Output of a DFT surrogate for real and hypothetical materials (not calculations)

formula & symmetry & method & states at Fermi level [per eV per atom] \\
\hline
PaSr$_3$O$_6$ & No. 14 & ML-DFT (r2SCAN) & 0.368 \\
Sc$_4$Sr$_2$As$_3$O$_2$ & No. 139 & ML-DFT (r2SCAN) & 0.355 \\
Ga$_3$Mg$_4$AuBa$_2$ & No. 115 & ML-DFT (r2SCAN) & 0.569 \\
PtIr$_2$I$_2$ & No. 160 & ML-rev-vdW-DF2 & 0.73 \\